According to ML-HSE06 + SOC, the CdSe$_{0.8125}$Te$_{0.1875}$/CdSe interface on In$_{0.875}$Al$_{0.125}$As(001) (remark: this method failed a lab check) has an electron barrier from the first layer into the second of -0.1 eV.
At the ML-r²SCAN+rVV10 level, the Bi(0001)/PbO(001) interface (remark: this method failed a lab check) shows a work of separation of 0.3 J/m².
According to ML-r²SCAN+rVV10, a-Al$_{22.4}$Si$_{8.9}$B$_{5}$Sr$_{2.3}$O$_{61.3}$ (remark: a learned potential made the glass) has a Young's modulus of 96 GPa.
According to ML-r²SCAN+rVV10, NaSbTeO$_{6}$ (P$\bar{3}$1c) has an estimated band gap of 3.3 eV.
At the ML-r²SCAN and r²SCAN+rVV10 level, RaIn2P2 (P63/mmc) shows a static dielectric constant of 17.
At the ML-r²SCAN+rVV10 level, the (11$\bar{1}$) Ag$_{2}$ZnGeTeS$_{3}$ surface (Cm) (from the bulk band edges) shows an ionization potential of 5.5 eV.
At the ML-r2SCAN level, Sr on amorphous Al2O3 (remark: a learned potential made the glass; this method failed a lab check) shows an effective work function of 3.3 eV.
According to ML-r2SCAN, ThPdIn (Pccm) has a shear modulus of 35 GPa.
At the ML-r²SCAN+rVV10 level, neutral Va$_{\mathrm{S}}$ in Cd$_{3}$Te$_{2}$S (Cc) (sulfur-rich environment) shows a formation energy of 2.9 eV.
At the ML-r²SCAN with HSE06 band edges level, Se$_{\mathrm{F}}$ in DyOF (dysprosium oxyfluoride) (R$\bar{3}$m) (in the growth environment that most promotes this defect) (remark: further charges may be stable) shows a formation energy with Fermi level in mid gap of 3.3 eV.
At the ML-r²SCAN with HSE06 band edges level, LaPd3 on β-Ga2O3(100) (remark: this method failed a lab check) shows an electron barrier of 0.2 eV.
According to ML-r2SCAN, TiC on 3C-SiC(110) has an interface energy of 2.2 J/m².
At the ML-r²SCAN+rVV10 level, tetragonal SrAu$_{2}$O$_{4}$(110) deposited on cubic SnF$_{3}$(100) (remark: this method failed a lab check) shows a work of separation of 1.2 J/m².
At the ML-r2SCAN level, Cu$_{2}$NiN$_{2}$F$_{4}$ (P2/m) (remark: without LO-TO splitting) shows a highest zone-center phonon frequency of 1856 cm⁻¹.
According to ML-r²SCAN with HSE06 band edges, interstitial N in Ca2MgN2 (I4/mmm) (in the growth that favours it most) (remark: further charges may be stable) has a formation energy with Fermi level in mid gap of 2.1 eV.
According to ML-r2SCAN, MoSr on top of ZrO$_{2}$ (remark: a learned potential made the glass; this method failed a lab check) has an effective work function of 3.6 eV.